However they are worded, all statements below give machine-learned estimates of the named method's results, not calculations or measurements. Some random noise has been added.

With the estimated HSE06 functional, the pair stabilization energy (energy saved by combining two neutral defects into a neutral complex) for Cr at a site normally held by Si and In on a host lattice site in adjacent positions in the silicon lattice works out to 0.8 eV.
In the case of an interstitial Cu atom directly beside Zr substituting for Ge in SiGe (F-43m), the pair stabilization energy (energy saved by combining two neutral defects into a neutral complex) from estimated HSE06 is 0.8 eV.
If you need the total complex binding energy (summed formation energies of the neutral constituents minus that of the neutral cluster) for a dopant-vacancy complex of composition NSe3V in silicon, estimated HSE06 gives about 10.5 eV.
For the total binding energy (fully separated minus clustered, neutral charge states throughout) for the NTeV cluster in silicon, the estimated HSE06 value is about 5.17 eV.
The predicted total binding energy for the dopant-decorated vacancy SnN3V in Ge (remark: all defects neutral), using estimated HSE06, is 5.2 eV.
The estimated HSE06 sequential binding energy (energy with which the preformed neutral cluster holds one further neutral interstitial) for a cluster of three As substituted next to a vacancy in germanium with Cr at an interstitial site attached is 2.6 eV.
[estimated HSE06] The neutral-state binding energy for interstitial W next to vanadium at a site normally held by Ge in SiGe (F-43m) is 1.59 eV.
Within the estimated HSE06 approximation, the pair binding energy for the Co interstitial immediately neighbouring W at an interstitial site in SiGe, ordered as zinc blende (the real alloy is random) (remark: all defects neutral) takes the value 1.02 eV.
The short answer is that the estimated HSE06 neutral-pair binding energy (positive when the pair is more stable than its separate neutral parts) for SiGe, ordered as zinc blende (the real alloy is random) containing one Ba atom in place of a host Ge atom and an extra Al atom between lattice sites as nearest neighbours is 3.06 eV.
For Si containing interstitial Cl attached to a dopant-vacancy complex of composition AlV, the sequential binding energy (energy with which the preformed neutral cluster holds one further neutral interstitial) at the estimated HSE06 level of theory is 3.71 eV.
Estimated trapping energy (energy released when the neutral cluster binds one more neutral interstitial) for a single SnV defect in Si (Fd-3m) with the Ti interstitial attached (estimated HSE06): about 2.24 eV.
For reference, the estimated HSE06 defect-pair binding energy (all species neutral, positive for attraction) for the 1NN complex of Ga substituting for Ge with a single W atom replacing Si in SiGe, ordered as zinc blende (the real alloy is random) is -0.1 eV.
For Sb occupying one Si site adjacent to an extra H atom between lattice sites in SiGe, ordered as zinc blende (the real alloy is random), estimated HSE06 gives the binding energy (energy released when two neutral defects form a neutral pair) as 0.4 eV.
Note on SiGe containing one Zr atom in place of a host Si atom and substitutional Pt on the Ge site as nearest neighbours: binding energy (energy released when two neutral defects form a neutral pair) with estimated HSE06 is 1.4 eV.
The entry for Sb on the Si sublattice immediately neighbouring Co on a host lattice site in Si records the estimated HSE06 neutral-pair binding energy (positive when the pair is more stable than its separate neutral parts) as 1.71 eV.
For a system consisting of Bi at a site normally held by Si directly beside the W interstitial in SiGe, the estimated HSE06 pair binding energy (neutral charge states, negative if unbound) is -0.2 eV.
